Properties predicted by machine learning for possibly hypothetical materials (not simulated directly).

crystal, space group, theory, interband part of Im ε(ω) at a photon energy of 0.75 eV
ScCu9Sn2, R-3m, ML-DFT (r2SCAN), 82
ordered Pu2AsSe0.5S0.5, P2/m, ML-DFT (r2SCAN), 18.6
La2IrAg3As4, P-4m2, ML-DFT (r2SCAN), 33.0
Ir2ZnAu3Pt4, P-4m2, ML-DFT (r2SCAN), 86
NdMg3Ga4CuSiRh2, Amm2, ML-DFT (r2SCAN), 45.3
MoSbS2, R-3m, ML-DFT (r2SCAN), 11.1
Pd3Ni2IrGe3, P-62m, ML-DFT (r2SCAN), 41.1
HgPb2Bi2, I4/mmm, ML-r2SCAN+rVV10, 48.9